Output of a DFT surrogate.

We ran ML-r²SCAN on CaI2Ga2 (space group P4/nmm) and found that its plasma frequency is 2.84 eV.

When CrNi₁₄Pt (space group P4/mmm, tetragonal) is calculated with ML-r2SCAN, from the Fermi surface, the mean intraband plasma frequency is 4.48 eV.

When HfIn₂SiIr₂Pt₂ (space group P2₁/m, monoclinic) is calculated with ML-r²SCAN, the plasma frequency is 4.04 eV.

We ran ML-r²SCAN on Ca₂PtGe₃ (space group Fmmm, orthorhombic) and found that its plasma frequency is 3.30 eV.

When MgRhZn₆ (space group P6/mmm, hexagonal) is calculated with ML-r²SCAN, the plasma frequency is 5.40 eV.

We ran ML-r2SCAN+rVV10 on InGe2Sb3 (space group I4/mmm) and found that its plasma frequency is 8.02 eV.

When Te₂RuW₂S (space group P4/nmm, tetragonal) is calculated with ML-r2SCAN+rVV10, the plasma frequency is 1.97 eV.

When Ca2Zn3Cu9 (space group P42/n) is calculated with ML-r²SCAN, the plasma frequency is 5.43 eV.

We ran ML-r²SCAN on Sc₂Al₂CoIrC₂ (space group P4mm, tetragonal) and found that its plasma frequency is 3.21 eV.

When Y₆AlGa₃Ru (space group Cmm2, orthorhombic) is calculated with ML-r²SCAN, the plasma frequency is 2.05 eV.

When Nb₈Au₂C₃N₉ (space group Cmcm, orthorhombic) is calculated with ML-r²SCAN, the plasma frequency is 2.87 eV.

We ran ML-r²SCAN on InTa3N2 (space group P63/mmc) and found that its Drude plasma frequency calculated with r2SCAN is 2.42 eV.

We ran ML-r²SCAN on Ca2Au2SnSi (space group P3m1) and found that its plasma frequency is 4.11 eV.

We ran ML-r²SCAN on Y₃ZrNiAgPt₆ (space group P3m1, trigonal) and found that its plasma frequency is 3.25 eV.

When Ti₂ReHg (space group P4/mmm, tetragonal) is calculated with ML-r2SCAN+rVV10, the plasma frequency is 4.03 eV.

We ran ML-r²SCAN on Cu₂NiS₄ (space group Imma, orthorhombic) and found that its plasma frequency is 2.88 eV.

When Sc2Bi3 (space group Imm2) is calculated with ML-r²SCAN, the plasma frequency is 3.43 eV.

We ran ML-r²SCAN on Sc4Ag5Sb5Pd4 (space group P1) and found that its plasma frequency is 1.36 eV.

We ran ML-r²SCAN on MgFe2Mo8Pt6W3 (space group P-62m) and found that its plasma frequency is 2.58 eV.

We ran ML-r²SCAN on HfTiNb₂Ru₂Rh₂ (space group Cmcm, orthorhombic) and found that its plasma frequency is 3.93 eV.

When Sr2IrAuAl4 (space group Amm2) is calculated with ML-r²SCAN, the plasma frequency is 3.98 eV.

We ran ML-r²SCAN on Sr₂Ti₄Al₉ZnCu₃ (space group P4/mmm, tetragonal) and found that its plasma frequency is 2.78 eV.

When Sc₆Au₅Pd (space group Aem2, orthorhombic) is calculated with ML-r²SCAN, the plasma frequency is 4.09 eV.

When Zr6FeRu5 (space group Cmmm) is calculated with ML-r²SCAN, the plasma frequency is 3.70 eV.

We ran ML-r²SCAN on PrMg₅Hg₂ (space group Immm, orthorhombic) and found that its plasma frequency is 4.93 eV.

When Sr4Y3S8 (space group C2/m) is calculated with ML-r²SCAN, the plasma frequency is 2.51 eV.

We ran ML-r²SCAN on Au₂CuAg (space group R-3m, rhombohedral) and found that its plasma frequency is 8.48 eV.

We ran ML-r²SCAN on V₄Mn₃Ni (space group Pmmm, orthorhombic) and found that its plasma frequency is 4.14 eV.

When KNi₄Sb₂ (space group P-3m1, trigonal) is calculated with ML-r²SCAN, the plasma frequency is 3.91 eV.

When Sc2Ta2In (space group Fd-3m) is calculated with ML-r²SCAN, the plasma frequency is 3.15 eV.

We ran ML-r2SCAN+rVV10 on Sr2In2Au2P (space group C2/m) and found that its plasma frequency is 3.82 eV.

We ran ML-r²SCAN on Sn₂Se₃ (space group P-31c, trigonal) and found that its plasma frequency is 2.49 eV.